| formula | space group | functional | result |
|---|---|---|---|
| triclinic CsRb2PaO4 (cesium rubidium protactinium oxide) | P1, No. 1 | ML-r2SCAN+rVV10 shifted to the HSE06 gap | birefringence at long wavelengths 0.079 |
| tetragonal MnLa2AuN (manganese lanthanum gold nitride) | P4/mmm, No. 123 | ML-r²SCAN | log moment slope with log volume 0.69 |